ML estimates for real and hypothetical materials

- orthorhombic Na₂ZnI₄ (Pnma): ML-r2SCAN+rVV10 phonon free energy at 100 K 6.2 meV per atom
- orthorhombic SrPdFeO₄ (Imma): ML-r2SCAN+U phonon free energy at 100 K 57.7 meV per atom
- CaSO4 (Cmce): ML-DFT (r2SCAN) phonon free energy at 100 K 89.3 meV per atom
- hexagonal RaThN₂ (P6₃/mmc): ML-DFT (r2SCAN) phonon free energy at 100 K 32.1 meV per atom
- rhombohedral Ba₅Ti₄Sn₆O₄₀ (R3m): ML-DFT (r2SCAN) phonon free energy at 100 K 64.5 meV per atom
- CaY2Se4 (Pnma): ML-r2SCAN+rVV10 phonon free energy at 100 K 21.0 meV per atom
- GdMg4SnF12 (C2/c): ML-DFT (r2SCAN) phonon free energy at 100 K 47.4 meV per atom
- BaGe2O5 (P-1): ML-DFT (r2SCAN) phonon free energy at 100 K 67.6 meV per atom